Task: estimate the ML-r2SCAN result for amorphous Al22.3Si18.2O38.7N20.8 (remark: a learned potential made the glass).
Answer: static relative permittivity 7.9